# A fitted model's guesses (not first-principles results)

ML-DFT (r2SCAN) run on Ca3Pd3Zn2 in Cmcm finished: E_form = -0.6 eV atom⁻¹
ML-DFT (r2SCAN) run on BaO16Pd8 in Pc finished: shear modulus = 67 GPa
ML-DFT (r2SCAN) run on Ga3RbTe4 in P2/m finished: estimated VBM–CBM gap = 1.1 eV
ML-DFT (r2SCAN) run on AmAs2O8Y in I4/mmm finished: average electron effective mass = 20 m0